Estimates, from a fitted model

Each compound, then its ML-estimated band gap energy [eV]
BaSr1.9Ca0.1F6 is 10.31
KSe is 1.70
SnS0.51Se0.49 is 0.97
Cd0.97Zn0.03S is 2.45
GaSb2Te is 0.48
Dy4ReAl2S8Cl6 is 1.59
GaAs0.94Bi0.06 is 1.04
Nd3MoO6Cl3 is 3.13
Mn3Nb2O8 is 2.70
ErNi0.96Si0.05Sb0.95 is 0.19
CoAl2NiO5 is 3.36
K2PbI4 is 2.51
Sr3Tl2O6 is 2.19
FeGe2(MgBr)6 (P-3) is 1.72
RbIn0.97Lu0.03I4 is 2.72
ScBiPd is 0.13
Bi2Te2.97S0.03 is 0.17
EuNb0.42Sb0.58O4 is 3.80
Cl0.97F0.03 is 3.39
Cs2ZnSi3S8 is 4.23
CuIn0.27Ga0.73S1.95Se0.05 is 2.05
LaN5Ge3 is 3.14
NaSn3As3 is 0.89
Sn0.37Ge0.63Se is 0.96